Estimates from a network trained on simulations for known or invented materials (not first-principles results):

K4Re6S13 [C2/c]
functional: ML-r²SCAN+rVV10
electron effective mass m*: 2.61 m0

AgAlHfS4 [R3]
functional: ML-r²SCAN
electron effective mass m*: 0.97 m0

K3SbBr6 [P-43m]
functional: ML-r²SCAN+rVV10
electron effective mass m*: 1.20 m0

Li3Ga2VO6 [C2/m]
functional: ML-r²SCAN+U
electron effective mass m*: 11.5 m0